Estimates for ideal, clean interfaces

ML-r²SCAN+rVV10 run on Ru(0001) deposited on cubic perovskite-type KTaO₃(110) (remark: this method failed a lab check: a work of adhesion's change between two substrates) finished: work of interfacial separation per unit area = 1.12 J m-2
ML-r²SCAN+rVV10 run on CsCl-type HoRh(100)/B1 NaI(100) stack (remark: this method failed a lab check: work of separation) finished: interface separation energy = 0.7 J m-2